BaSn3AtO3F7 (space group Cm) was studied in ML-r²SCAN+rVV10, where its CBM effective mass equals 0.41 m₀.

Within ML-r²SCAN+rVV10, Ru (0001) in contact with Ta2Si (101) (remark: this method failed a lab check) is found to have a separation work of 5.18 J/m2.